A fitted model's guesses for possibly hypothetical materials.

[ML-r²SCAN] BiTa on amorphous HfO2 (remark: a learned potential made the glass; this method failed a lab check): effective work function (EWF) = 4.25 eV
[ML-r2SCAN+rVV10] orthorhombic CaLi2F4 (010) [Pbam, No. 55]: IP = 8.46 eV
[ML-r²SCAN] monoclinic AuHf [C2, No. 5], neutral Au vacancy defect (VAu), μ_Au at the Au-rich limit: defect formation enthalpy ΔHf = 2.46 eV
[ML-r²SCAN] CaLaPdAu [Amm2]: bulk modulus B0 = 62 GPa
[ML-r2SCAN+rVV10] 1L-WSi2N4/TiC (100) interface: unrelaxed interfacial cleavage energy = 0.40 J m-2
[ML-r²SCAN] amorphous Si78Y16Ti6 oxynitride with 9% N (remark: a learned potential made the glass): estimated energy gap including band tails = 2.97 eV
[ML-r²SCAN] rhombohedral Ca2GeTe [R-3m, No. 166] (remark: without LO-TO splitting): highest Γ-point phonon frequency = 220 1/cm
[ML-r²SCAN] MoN [P-6m2], N and Mo on each other's sites, charge: 0: antisite pair formation energy (nearby sites) = 7.36 eV